monolayer GeS on NbSe2
functional: ML-r2SCAN+rVV10 with HSE06 band edges
remark: this method failed a lab check
n-type SBH: 2.1 eV